Estimated by a model fitted to DFT

Crystal, Space group, Case, Method, Remark, Result
4H-silicon carbide, No. 186, O–N defect pair (O_Si–N_i), surrogate HSE06, shallow levels aren't counted, charge-state transition level (-1/0) referenced to the VBM 2.4 eV
germanium-I, -, Hf–Ni defect pair (Hf_Ge–Ni_i), estimated HSE06, shallow levels aren't counted, charge-state transition level (0/+1) referenced to the VBM 0.04 eV
zincblende cadmium telluride, -, I–vacancy defect pair (I_Te–Va_Te), estimated HSE06, shallow levels aren't counted, charge-state transition level (+1/+3) referenced to the VBM 0.79 eV
beta-silicon nitride, -, Sn–Ti defect pair (Sn_Si–Ti_Si), estimated HSE06, shallow levels aren't counted, charge-state transition level (-1/0) referenced to the VBM 3.57 eV
alpha-alumina, -, I–Mo defect pair (I_O–Mo_Al), ML-HSE06, shallow levels aren't counted, charge-state transition level (-3/-2) referenced to the VBM 7.86 eV
hafnon (hafnium silicate), -, Cd–Mg defect pair (Cd_Si–Mg_Si), ML-predicted HSE06, shallow levels aren't counted, charge-state transition level (0/+1) referenced to the VBM 0.52 eV
2H-tungsten diselenide, No. 194, Zr–Ni defect pair (Zr_W–Ni_i), ML-estimated HSE06, shallow levels aren't counted, charge-state transition level (-1/0) referenced to the VBM 0.32 eV
wurtzite gallium nitride, -, B–Fe defect pair (B_Ga–Fe_i), ML-HSE06, shallow levels aren't counted, charge-state transition level (+1/+2) referenced to the VBM 1.32 eV